Calculated results with some random noise added

- In0.5Ga0.5As, with In and Ga in alternate (001) planes (the real alloy is mostly random), interstitial Pt atom in charge state 0: approximate HSE06 long-range migration barrier (in all three dimensions) 0.59 eV
- monoclinic HfO2, O vacancy in the first coordination shell of the V_O defect: approximate HSE06 charge-neutral pair binding energy 0.42 eV
- 3C-SiC, C monovacancy in the first coordination shell of a single C vacancy: approximate HSE06 charge-conserving binding energy for v_C(+1) + v_C(+2) → v_C–v_C(+3) -0.45 eV
- zircon, ZrSiO4, La_Zr-H_i pair: approximate HSE06 transition level above valence band (+2/0) 0.53 eV
- wurtzite AlN, nearest-neighbor pair of Si replacing an Al atom and a Si_Al substitution: approximate HSE06 (remark: at or just beyond a band edge in HSE06) 0/-2 charge-state transition energy above the VBM 5.71 eV
- BeO (P63mc), S_O–V_O complex in charge state 0, wurtzite: approximate r2SCAN (remark: At the highest saddle the closed shell isn't the lowest electronic state) migration barrier (within the (0 0 1) plane) 5.16 eV
- periclase (MgO), Ga on Mg's site next to Sc on Mg's site: approximate HSE06 association energy for Ga_Mg(-1) + Sc_Mg(+1) → Ga_Mg–Sc_Mg(0) 0.64 eV
- alpha-SnO, nearest-neighbor pair of a missing Sn atom and F in place of one O atom: approximate HSE06 binding energy for all-neutral constituents 1.84 eV
- α-Al2O3, substitutional carbon on the oxygen sublattice next to a Zr_Al substitution: approximate HSE06 binding energy at E_F = mid-gap 1.12 eV
- monoclinic Ga2O3, F_O substitution next to a Ti atom occupying a Ga site: approximate HSE06 ε(+2/+1) − E_V 2.72 eV
- SiGe, ordered as zinc blende (the real alloy is random), P_Ge substitution next to an extra, interstitial oxygen atom: approximate HSE06 complex binding energy with E_F at the conduction band's bottom 0.65 eV
- silicon, single Ni interstitial directly beside substitutional Zn on the Si site: approximate HSE06 binding energy (Fermi level at mid-gap) 0.8 eV
- GaP (F-43m), Cu in interstitial configuration with charge +1, zinc-blende: approximate r2SCAN activation energy for migration (in all three dimensions) 0.56 eV
- hafnon, HfSiO4, Si monovacancy next to Ti substituting for Hf: approximate HSE06 (remark: the host may rearrange around Ti_Hf–v_Si(+1); a lower state of Ti_Hf–v_Si(+1) may be missing; Ti_Hf–v_Si can rearrange into a lower defect) ε(+1/-1) above the valence band maximum 2.64 eV
- h-BN, complex of an O atom occupying a N site and the N vacancy: approximate HSE06 (remark: O_N–v_N can rearrange into a lower defect) binding energy (positive if they attract) (O_N(+1) + v_N(+1) → O_N–v_N(+2)) -1.05 eV
- GaSb (F-43m), interstitial Si [0], zinc-blende: approximate r2SCAN rate-limiting migration barrier (in all three dimensions) 0.93 eV
- ZnTe (F-43m), migration of interstitial phosphorus, zinc-blende, charge -1: approximate r2SCAN (remark: The final single points moved r2SCAN's barrier by -0.15 eV, so it depends on the k-points, or on which electronic state a run finds) migration energy (at least along [1 0 -1]) 0.09 eV
- zinc-blende InP, N substituting P and migrating via a P vacancy [-1]: approximate HSE06 long-range migration barrier (in all three dimensions) 2.36 eV
- baddeleyite (ZrO2), C_O-La_Zr complex: approximate HSE06 (remark: the host may rearrange around C_O(+4)) pair binding energy at total charge +3 0.91 eV
- ZnS (F-43m), vacancy-mediated silicon diffusion, zinc-blende, on Zn's site, paired with a vacancy of Zn, charge 0: approximate r2SCAN diffusion barrier (in all three dimensions) 2.65 eV
- tetragonal SrTiO3 (I4/mcm), nearest-neighbor pair of a Nb_Ti substitution and a F_O substitution: approximate HSE06 (remark: sensitive to the host's soft mode; the perfect host can distort, which the reference lacks) binding energy, neutral complex from neutral partners -0.49 eV
- α-CaF2, nearest-neighbour configuration of La on the Ca sublattice and the O-on-F substitution: approximate HSE06 (remark: the host may rearrange around La_Ca–O_F(+2); the host may rearrange around O_F(+1)) pair binding energy at total charge +2 -0.09 eV
- Hf0.5Zr0.5O2 in hafnia's polar orthorhombic form, with Hf and Zr in alternate (001) planes, substitutional fluorine on the oxygen sublattice next to yttrium at a hafnium site: approximate HSE06 binding energy (positive if they attract) (F_O(-1) + Y_Hf(-1) → F_O–Y_Hf(-2)) 0.14 eV
- Si3N4 (P63/m), S_N–V_N complex carrying total charge +2, β-phase: approximate r2SCAN activation energy for migration (in all three dimensions) 5.34 eV